Learned estimates of DFT results for possibly hypothetical materials (not simulated directly)

ML-r2SCAN+rVV10 run on monoclinic InPtNiNa2 in #9 finished: shear modulus = 21 GPa
ML-r²SCAN run on Al in Fm-3m, dilute P solute finished: heat of solution with respect to the pure elemental solute = 0.7 eV
ML-r2SCAN with HSE06 band edges run on hexagonal CuHo3SiSe7 in #173, Ho-on-Cu antisite defect, growth conditions giving the lowest defect formation energy (remark: further charges may be stable) finished: formation energy ΔE_f with the Fermi level at the center of the bandgap = 2.1 eV
ML-r2SCAN+rVV10 run on amorphous tin aluminum tantalum oxide (Sn0.64Al0.25Ta0.11O1.93) (remark: a learned potential made the glass) finished: material density = 6.2 g/cm3